Estimated by a model fitted to DFT

Within ML-r2SCAN+rVV10, In(101) grown on Nb4N5(100) is found to have a work of separation of 1.4 J m⁻².
Within ML-r2SCAN+rVV10, Nb2GaC(0001) grown on TmTl(110) is found to have a work of separation of 3.2 J m⁻².
the CuZn(110)/scheelite-type SrMoO4(112) interface was studied in ML-r2SCAN+rVV10 (remark: this method failed a lab check: a work of adhesion's change between two substrates), where its work of separation equals 0.6 J m⁻².
Within ML-r2SCAN+rVV10, NbIr(110) grown on ScPt3(110) is found to have a work of separation of 5 J m⁻².
Within ML-r2SCAN+rVV10, Pm-3m ScRh3(110) on P63/mmc Ti(10-11) is found to have a work of separation of 5.7 J m⁻².
Ia-3 Mg3P2(110) on Fddd Ag2SO4(011) was studied in ML-r2SCAN+rVV10, where its work of separation equals 1.9 J m⁻².
Within ML-r2SCAN+rVV10, Ti3AlC2(0001) grown on YSi(001) is found to have a work of separation of 2.7 J m⁻².
SrZnO2(100) grown on Ca3SiO(110) was studied in ML-r2SCAN+rVV10, where its work of separation equals 1.7 J m⁻².
Within ML-r2SCAN+rVV10, Cr3C(010) grown on Th3N4(0001) (remark: this method failed a lab check: work of separation) is found to have a work of separation of 3.5 J m⁻².
Within ML-r2SCAN+rVV10, bcc W(100) grown on LaBi(100) is found to have a work of separation of 2.3 J m⁻².
P63/mmc NiSb(10-10) on P63/mmc Ta2AlC(0001) was studied in ML-r2SCAN+rVV10, where its work of separation equals 3.1 J m⁻².
Ti3Al(0001) grown on SnO2(101) was studied in ML-r2SCAN+rVV10 (remark: this method failed a lab check: work of separation), where its work of separation equals 5.4 J m⁻².
Within ML-r2SCAN+rVV10, CoB(001) grown on MoP2(010) is found to have a work of separation of 3.7 J m⁻².
Within ML-r2SCAN+rVV10, Ta2Ni(110) grown on CaCd2P2(10-11) (remark: this method failed a lab check: work of separation) is found to have a work of separation of 2.7 J m⁻².
Pm-3m TbHg(100) on P63/mmc V2GaC(0001) was studied in ML-r2SCAN+rVV10, where its work of separation equals 3.5 J m⁻².
Within ML-r2SCAN+rVV10, Pm-3m SrTl(100) on Fd-3m LaMg2(100) is found to have a work of separation of 1.9 J m⁻².
Within ML-r2SCAN+rVV10, P-6m2 WC(10-10) on I4/mcm KInTe2(100) (remark: this method failed a lab check: work of separation) is found to have a work of separation of 0.7 J m⁻².
Within ML-r2SCAN+rVV10, c-BN(111)B grown on RbSmSe2(0001) is found to have a work of separation of 0.6 J m⁻².
PtAl(110) grown on Ca4Bi2O(001) was studied in ML-r2SCAN+rVV10 (remark: this method failed a lab check: work of separation), where its work of separation equals 1.4 J m⁻².
Within ML-r2SCAN+rVV10, V3B2(100) grown on Ag2SeO4(011) (remark: this method failed a lab check: work of separation) is found to have a work of separation of 4.1 J m⁻².
Within ML-r2SCAN+rVV10, MgBr2(0001) grown on CaZnF4(112) is found to have a work of separation of 0.2 J m⁻².
Na(111) grown on HfN(100) was studied in ML-r2SCAN+rVV10, where its work of separation equals 0.6 J m⁻².
PrMg(110) grown on ZrGe2(010) was studied in ML-r2SCAN+rVV10, where its work of separation equals 2.6 J m⁻².
Within ML-r2SCAN+rVV10, NdCd(100) grown on CaF2(111) (remark: this method failed a lab check: work of separation) is found to have a work of separation of 0.5 J m⁻².